Machine-learning estimates, not calculations

Crystal & Symmetry & System & Theory & Remark & Result \\
\hline
ZrSiO4 & I41/amd & complex of C occupying one O site and a single Na interstitial at nearest-neighbour separation & ML-estimated HSE06 & shallow levels aren't counted & thermodynamic charge transition level (+1/0) from the valence band 3.06 eV \\
3C-SiC & - & Cl on Si's site next to Sc on Si's site & ML-HSE06 & - & binding energy evaluated at the conduction band's bottom 0.81 eV \\
monoclinic HfO2 & P21/c & F at a site normally held by O and a single Be atom replacing Hf side by side & ML-estimated HSE06 & - & reaction energy gain for Be_Hf(0) + F_O(+1) → Be_Hf–F_O(+1) 0.64 eV \\
β-Ga2O3 & - & complex of substitutional Mg on the Ga sublattice and substitutional P on the O sublattice & ML-HSE06 & - & neutral complex dissociation energy 2.01 eV \\
rutile GeO2 & - & Ca on Ge's site next to interstitial H & estimated HSE06 & - & binding energy for E_F pinned at the conduction band's bottom 1.35 eV \\
c-Si & - & copper atom at an interstitial site next to interstitial copper & surrogate HSE06 & - & energy gain upon Cu_i(0) + Cu_i(0) → Cu_i–Cu_i(0) 0.63 eV \\
diamond-cubic Ge & Fd-3m & Al on Ge's site next to vanadium (V, which isn't a vacancy) on Ge's site & ML-estimated HSE06 & - & pairing energy for neutral pair from neutral constituents (isolated defects minus complex) 1.22 eV \\
theta-Al2O3 & - & Cu on the Al sublattice directly beside the H_i defect & ML-estimated HSE06 & - & energy gain upon Cu_Al(-1) + H_i(+1) → Cu_Al–H_i(0) 1.2 eV \\
Si3N4 & P63/m & Zn_i in the 0 charge state, β-phase & surrogate r2SCAN & - & migration energy 0.13 eV \\
monoclinic ZrO2 & - & substitutional sodium on the zirconium sublattice paired with selenium replacing an oxygen atom & ML-HSE06 & - & binding energy evaluated at mid-gap 0.64 eV \\
wurtzite AlN & P63mc & Nb_Al-Sc_Al complex & ML-predicted HSE06 & shallow levels aren't counted & transition level below conduction band (-1/-2) 0.09 eV \\
HfZrO4 & Pc & substitutional scandium on the hafnium sublattice paired with substitutional scandium on the zirconium sublattice, an ordered alloy & estimated HSE06 & - & binding energy with the Fermi level at the host's own trapped hole's level 0.83 eV \\
bixbyite In2O3 & - & Mg at an In site beside Cu at an In site & ML-estimated HSE06 & - & fixed-charge binding energy for Cu_In(0) + Mg_In(-1) → Cu_In–Mg_In(-1) 0.4 eV \\